- cubic B2CaO6W (#199), at T = 300 K: ML-r2SCAN+U tunnelling percent of conductivity 11
- BaMnRuO6 (P312), at 300 K: ML-r2SCAN meta-GGA tunnelling percent of conductivity 5
- monoclinic calcium disulphide (#15), at T = 300 K: ML-r2SCAN meta-GGA tunnelling percent of conductivity 4
- monoclinic B3HoO10Sr4 (#8), at T = 300 K: ML-r2SCAN meta-GGA tunnelling percent of conductivity 37
- Ca2Cu(AsO4)2 (C2/m), at 300 K: ML-r2SCAN meta-GGA tunnelling percent of conductivity 21
- monoclinic cobalt(II) pyrophosphate (#15), at T = 300 K: ML-r2SCAN meta-GGA tunnelling percent of conductivity 20
- trigonal O12PtSrTc2TeZn2 (#149), at T = 300 K: ML-r2SCAN meta-GGA tunnelling percent of conductivity 15
- trigonal AlO6ScTe (#163), at T = 300 K: ML-r2SCAN+U tunnelling percent of conductivity 3
- triclinic IMoO4Yb (#2), at T = 300 K: ML-r2SCAN meta-GGA tunnelling percent of conductivity 13
- YScGaBiO6 (P212121), at 300 K: ML-r2SCAN meta-GGA tunnelling percent of conductivity 22
- orthorhombic GeIn2S4 (#62), at T = 300 K: ML-r2SCAN meta-GGA tunnelling percent of conductivity 9
- monoclinic BLaO3 (#12), at T = 300 K: ML-r2SCAN meta-GGA tunnelling percent of conductivity 12
- cubic CaO4Rh2 (#227), at T = 300 K: ML-r2SCAN meta-GGA tunnelling percent of conductivity 3
- trigonal yttrium oxytelluride (#164), at T = 300 K: ML-r2SCAN meta-GGA tunnelling percent of conductivity 1
- orthorhombic B12MgN2 (#74), at T = 300 K: ML-r2SCAN meta-GGA tunnelling percent of conductivity 3
- orthorhombic GeMo2O8Te (#65), at T = 300 K: ML-r2SCAN+U tunnelling percent of conductivity 3
- orthorhombic LaNdO3 (#62), at T = 300 K: ML-r2SCAN meta-GGA tunnelling percent of conductivity 30
- Nd2O2S (P-3m1), at 300 K: ML-r2SCAN meta-GGA tunnelling percent of conductivity 1
- triclinic AlMoO7Ta (#2), at T = 300 K: ML-r2SCAN meta-GGA tunnelling percent of conductivity 19
- orthorhombic neodymium oxytungstate (#19), at T = 300 K: ML-r2SCAN meta-GGA tunnelling percent of conductivity 16
- Mg3Al2Ga2Se8 (Cm), at 300 K: ML-r2SCAN meta-GGA tunnelling percent of conductivity 2
- tetragonal Han blue (#130), at T = 300 K: ML-r2SCAN meta-GGA tunnelling percent of conductivity 44
- monoclinic BrH2KO6Se2Zn (#13), at T = 300 K: ML-r2SCAN meta-GGA tunnelling percent of conductivity 29
- rhombohedral bismuth indate (#148), at T = 300 K: ML-r2SCAN+rVV10 tunnelling percent of conductivity 7